Machine-learning estimates (not calculations)

CsF₈Np (space group P4/nmm); ML-HSE06; predicted band-gap energy: 3.2 eV
F₆NaPdRb (space group P312); ML-HSE06; predicted band-gap energy: 4.7 eV
Cs8KCa4Cd2InCl24 (space group P-1); ML-HSE06; predicted band-gap energy: 5.0 eV
Fr₂I₆LiY (space group Fm3̄m); ML-HSE06; predicted band-gap energy: 4.0 eV